According to ML-r²SCAN, Ra2NdTaO6 (Fm-3m) has a shear modulus of 73 GPa.

At the ML-r²SCAN level, NiCuSb (F-43m) shows a shear modulus of 39 GPa.

At the ML-r²SCAN level, Ag7YSe2 (C2/m) shows a shear modulus of 19 GPa.

According to ML-r²SCAN, LiTiAu6 (Pm-3m) has a shear modulus of 31 GPa.